Machine-learning estimates, not calculations

With surrogate HSE06, we obtain for the nearest-neighbour pair of W occupying one Ga site and Cl occupying one O site in β-Ga2O3 a binding energy (positive if they attract) (between neutral defects) of 0.01 eV.

Calculations on a complex of an In atom occupying an Al site and Ti replacing an Al atom in θ-Al2O3 with surrogate HSE06 yield an association energy for In_Al(0) + Ti_Al(+1) → In_Al–Ti_Al(+1) of 0.05 eV.